Crystal & Space group & Theory & Remark & Result \\
\hline
rhombohedral Cu$_{6}$CaLi$_{4}$K$_{3}$F$_{21}$ & R3, rhombohedral & ML-r2SCAN and HSE06 & - & ε$_{ion}$ 5.1 \\
non-crystalline Ga$_{0.32}$Ge$_{0.29}$Zn$_{0.29}$In$_{0.1}$O$_{1.5}$ & - & ML-r2SCAN+rVV10 & a learned potential made the glass & average cation coordination number 4.55 \\